## W$_{3}$PoTe$_{12}$O$_{48}$ (space group P1)
ML-r²SCAN results
hole mass: 5.3 m_e